These calculated values have been blurred a little, so none is exact.

Note that the approximate HSE06 hybrid DFT migration barrier in all three dimensions for H hopping between interstitial positions in gallium antimonide (q = +1) is about 0.72 eV.
The short answer is that the approximate r2SCAN meta-GGA bulk-to-interface segregation energy ΔE_seg (In0.5Al0.5P bulk reference) for Mg substituting for Al, Ga or In at the In0.5Al0.5P/In0.5Ga0.5P(001) interface (at a coverage of 0.78 × 10¹⁴ atoms cm⁻²) is about -0.2 eV.
For O on P's site next to O on P's site in zinc-blende GaP (F-43m) (remark: the host may rearrange around O_P–O_P(0)), we find the approximate HSE06 hybrid DFT metastable charge-state transition level (0/−) under the CBM to be about 0.6 eV.
With exchange and correlation described by approximate r2SCAN meta-GGA, the energy at the top of the highest solute-atom jump for diffusion of As-site P via As vacancies in zinc-blende boron arsenide (q = -1, unpaired electrons: 2) (remark: In r2SCAN the search met a form with two or more host atoms on other elements' sites, 4.1 eV under the path's top) is 6.5 eV.
What does approximate HSE06 hybrid DFT give for the pair binding energy for neutral defects (positive means attraction) of Sc_Hf–Sn_Hf in baddeleyite-type hafnium oxide? about -0.1 eV.
Within approximate r2SCAN meta-GGA, the charge-state transition level (3+/2+) referenced to the VBM for Al_Ga–N_i in gallium nitride comes to -0.30 eV.
The approximate r²SCAN (VASP, relaxed, k points: 6) number for the segregation energy ΔE_seg vs. bulk of the arsenic dopant replacing silicon at site 1 of atomic plane 5 (coordinated by 4 Si) at the interface between silicon and amorphous Mo0.33Si0.67, sample 1 is -0.4 eV.
Note on V_Al–H_i in theta-alumina: pair binding energy for (V_Al-H_i)⁰ formed from V_Al⁻ + H_i⁺ (positive means attraction) with approximate PBE0 is 1.8 eV.
[approximate HSE06 hybrid DFT] The pair binding energy for Fermi level in the middle of the gap (positive means attraction) for Te_As–Te_As in CuAu-I ordered GaInAs2 (atomically ordered alloy) is about -0.2 eV.
If you need the segregation energy ΔE_seg vs. bulk for B for Si in plane 1 (site 1, with 2 Pt and 2 Si as neighbours) at a contact of amorphous Pt0.50Si0.50 on Si, sample 2, approximate r²SCAN (VASP, relaxed, spin orbit: False) gives 0.22 eV.
